crystal	symmetry	case	theory	remark	result
Ta2O3N	Pn-3m	(111) surface	ML-r2SCAN	-	specific surface energy 0.9 J m-2
amorphous Ti46In21Al17Mg16 oxide	-	-	ML-r2SCAN	a learned potential made the glass	εs 19
ZrGe3O8	P-421m	(001) surface	ML-r2SCAN	-	specific surface energy 1.1 J m-2
Mg3Cr2Si3O12	#230	at T = 300 K	ML-r2SCAN+U	-	isotope-pure lattice thermal conductivity (LTC) 2.2 W/(m·K)
Zr31.3Mg3.1O65.6 glass	-	-	ML-r2SCAN+rVV10	a learned potential made the glass	mass density ρm 5.4 g cm⁻³
Mg(0001) on AlF3(10−10) (rhombohedral trifluoride structure)	-	-	ML-r2SCAN+rVV10	this method failed a lab check	ideal work of separation (W_sep) 0.4 J m-2
C2/m Ga2O3(100) on I4/mmm Ca4As2O(001)	-	-	ML-r2SCAN+rVV10 with HSE06 band edges	-	valence band offset (Ga2O3 relative to Ca4As2O) -3.5 eV
NbPd3/N-terminated diamond (100) Schottky junction	-	-	ML-r2SCAN with HSE06 band edges	this method failed a lab check	n-type Schottky barrier 3.3 eV
Ba2Pt6GeAs	#166	(01-15) face	ML-r2SCAN	-	workfunction 3.7 eV
Ba in Ag at 650 K	-	-	ML-r2SCAN	-	grain boundary segregation free energy -1.3 eV
Mg2Tl14P2Se27	#2	(101) face	ML-r2SCAN	-	specific surface energy 0.2 J m-2
Ta2NiAuAl2	#12	-	ML-r2SCAN	-	E_f -0.4 eV atom⁻¹
MgNi3	Pm-3m	Ni and Mg on each other's sites, charge: 0	ML-r2SCAN	-	close anti-site pair energy 0.6 eV
Y22.2Ti14.8O63 glass	-	-	ML-r2SCAN+rVV10	a learned potential made the glass	Young's modulus E 118 GPa
HoZrMo4	F-43m	(100) surface	ML-r2SCAN	-	workfunction 3.6 eV
I4/mmm BaO2(110) on P63/m Sr3GaN3(0001)	-	-	ML-r2SCAN+rVV10	this method failed a lab check	separation work 0.8 J m-2
In0.125Al0.4375Ga0.4375P0.875Sb0.125/AlxGa1−xAs (x = 0.6875), (001) orientation, at the in-plane lattice constant of GaP	-	-	ML-HSE06 + SOC	this method failed a lab check	valence band offset (In0.125Al0.4375Ga0.4375P0.875Sb0.125 relative to Al0.6875Ga0.3125As) 0.0 eV
Mg3InSn2	Cmmm	-	ML-r2SCAN	-	predicted band-gap energy 0.0 eV
HfGa3/ZnS (110) Schottky junction	-	-	ML-r2SCAN	-	interface energy 0.7 J m-2
Zr2PbI	#166	-	ML-r2SCAN+rVV10	-	E_f -0.4 eV atom⁻¹
Tl3Mg2USe6	C2/m	-	ML-HSE06 with spin-orbit coupling where it matters, averaged at 300 K, over all directions	-	avg. mh* at the HSE06 level 0.9 m_e
YLa18Te21	#189	-	ML-r2SCAN+rVV10	-	B0 55 GPa
DySbTe3	R3m	-	ML-r2SCAN+rVV10	-	rigidity modulus 20 GPa
Sc6NbGe9	#221	-	ML-r2SCAN	-	B0 96 GPa
film of Rh (111) on fluorite-structured CeO2 (111)	-	-	ML-r2SCAN+rVV10 with HSE06 band edges	-	n-type Schottky barrier 0.9 eV
TiSiO4	#65	Si_Ti center, growth conditions most conducive to defect formation	ML-r2SCAN with HSE06 band edges	further charges may be stable	E_form (EF at midgap) 0.6 eV
Y4NiRu3	#139	(110) face	ML-PBEsol	-	specific surface energy 1.6 J m-2
LaB3O6	#15	(10-1) face, from the bulk band edges	ML-HSE06	-	VBM depth below vacuum 7.7 eV
Ta3Cr electrode on amorphous ZrO2	-	-	ML-r2SCAN	a learned potential made the glass	unrelaxed work of separation 3.6 J m-2
LiScC	#216	(110) face	ML-r2SCAN	-	VBM depth below vacuum 3.2 eV
HfBeAlN3	#164	-	ML-PBEsol	-	B0 213 GPa
La8MgN6	#164	(10-10) face	ML-r2SCAN	-	workfunction 2.5 eV